Machine-learning estimates, not calculations

Formula & Theory & Remark & Result \\
\hline
tetragonal Dy$_2$O$_2$Te(103)/cubic Si(110) stack & ML-r²SCAN+rVV10 & - & separation work 1.47 J m-2 \\
Ir(001)/V$_2$C(110) (ζ-Fe2N type) & ML-r²SCAN+rVV10 & this method has passed no lab check, and failed one on pairs that react & ideal work of separation (W$_{sep}$) 5.81 J m-2 \\
hexagonal ZrB$_2$(11$\bar{2}$0)/tetragonal Ti$_5$Te$_4$(110) stack & ML-r²SCAN+rVV10 & - & separation work 1.86 J m-2 \\
anti-K2NiF4-type Ca$_4$P$_2$O(001)/orthorhombic perovskite BaTiO$_3$(100) stack & ML-r²SCAN+rVV10 & - & separation work 1.61 J m-2 \\